Values estimated by a neural network for real and hypothetical materials (not first-principles results):

| Compound | Symmetry | Theory | Remark | Highest Γ-point phonon frequency [cm^-1] |
|---|---|---|---|---|
| GdIrBi | F-43m | ML-r²SCAN | without LO-TO splitting | 140 |
| ZnGa2As2O | Pmn21 | ML-r2SCANh | without LO-TO splitting | 515 |
| Ca3BN3 | P6_3/mmc, no. 194 | ML-r²SCAN | without LO-TO splitting | 1771 |
| MgRhF5 | C2/c, no. 15 | ML-PBEsol+U | without LO-TO splitting | 633 |
| LaRhMoO6 | P312, no. 149 | ML-r²SCAN | without LO-TO splitting | 741 |
| NaLi23Zn3P10 | P3m1, no. 156 | ML-HSEsol | without LO-TO splitting | 510 |
| ordered Ba0.5Sr0.5AlGe | P-3m1, no. 164 | ML-r²SCAN | without LO-TO splitting | 348 |
| Mn2SbTeCl5 | Pnma, no. 62 | ML-r2SCAN+rVV10 | without LO-TO splitting | 282 |
| Y2HfO5 | Pnma, no. 62 | ML-HSE | without LO-TO splitting | 757 |
| Hg2CuF6 | P2_1/c, no. 14 | ML-PBEsol+U | without LO-TO splitting | 479 |
| TlIn2IBr2 | P2_1/m, no. 11 | ML-r2SCAN+rVV10 | without LO-TO splitting | 134 |
| ludlamite Fe3(PO4)2·4H2O | - | ML-r2SCAN+U | without LO-TO splitting | 3608 |
| Li2Hf3Zr12Sb4As | P-62m, no. 189 | ML-r²SCAN | without LO-TO splitting | 337 |
| CuAl4O8H3 | P-6m2, no. 187 | ML-r²SCAN | without LO-TO splitting | 2148 |
| GaMn2SrTe4 | I-42m | ML-r2SCAN+rVV10 | without LO-TO splitting | 213 |
| Ba2GaSbO6 | Fm-3m, no. 225 | ML-r²SCAN | without LO-TO splitting | 714 |